A fitted model's guesses for possibly hypothetical materials.

orthorhombic Ag2SrSnSe4 [Pmn21] by ML-r2SCAN and r2SCAN+rVV10 => sub-gap reflectivity R 0.20
triclinic ZrMgN3 [P1] by ML-r2SCAN => sub-gap reflectivity R 0.23
Lu2HfO5 [Cmcm] by ML-r2SCAN => sub-gap reflectivity R 0.10
trigonal Mg2YTaO6 [P-3m1] by ML-r2SCAN => sub-gap reflectivity R 0.10